compound	space group	functional	remark	result
amorphous Bi61Al21Ti18 oxide	-	ML-r2SCAN+rVV10	a learned potential made the glass	avg. CN of cations 5.09
Ba3O6PdSr	R-3c	ML-r2SCAN shifted to the HSE06 gap	-	refractive index in the long-wavelength limit 2.13
As2Fe2Na	I4/mmm	ML-r2SCAN meta-GGA	-	slope of ln(magnetic moment) vs. ln(volume) 0.48
a-Si0.57B0.18Mg0.14Y0.11O1.29N0.28	-	ML-r2SCAN+rVV10	a learned potential made the glass	avg. CN of cations 4.17